Machine-learning estimates for possibly hypothetical materials

ML-r2SCAN+rVV10 gives bilayer BiS2 (remark: this method failed a lab check) a work of separation of 0.374 J/m².
ML-r2SCAN+rVV10 predicts that bilayer NiC4N2H8O4 (remark: this method failed a lab check) has a work of separation of 0.549 J/m².
ML-r2SCAN+rVV10 predicts that bilayer CrGaSe3 (remark: this method failed a lab check) has a work of separation of 0.279 J/m².
ML-r2SCAN+rVV10 predicts that bilayer Zr2PS2 (remark: this method failed a lab check) has a work of separation of 0.327 J/m².
ML-r2SCAN+rVV10 gives bilayer MgIn2Te4 (remark: this method failed a lab check) a work of separation of 0.241 J/m².
ML-r2SCAN+rVV10 gives bilayer AlS (remark: this method failed a lab check) a work of separation of 0.225 J/m².
ML-r2SCAN+rVV10 gives bilayer PdSeS (remark: this method failed a lab check) a work of separation of 0.413 J/m².
ML-r2SCAN+rVV10 predicts that bilayer MoAg2S4 (remark: this method failed a lab check) has a work of separation of 0.247 J/m².
ML-r2SCAN+rVV10 gives bilayer PdI2O6 (remark: this method failed a lab check) a work of separation of 0.803 J/m².
ML-r2SCAN+rVV10 gives bilayer Nb2PdTe6 (remark: this method failed a lab check) a work of separation of 0.360 J/m².
ML-r2SCAN+rVV10 predicts that bilayer AgI (remark: this method failed a lab check) has a work of separation of 0.240 J/m².
ML-r2SCAN+rVV10 predicts that bilayer ThTe2 (remark: this method failed a lab check) has a work of separation of 0.255 J/m².
ML-r2SCAN+rVV10 predicts that bilayer CrI3 (remark: this method failed a lab check) has a work of separation of 0.212 J/m².
ML-r2SCAN+rVV10 gives bilayer CuSi2Se2O6F6 (remark: this method failed a lab check) a work of separation of 0.258 J/m².
ML-r2SCAN+rVV10 gives bilayer CaBr2O4 (remark: this method failed a lab check) a work of separation of 0.364 J/m².
ML-r2SCAN+rVV10 gives bilayer BiP2S7 (remark: this method failed a lab check) a work of separation of 0.234 J/m².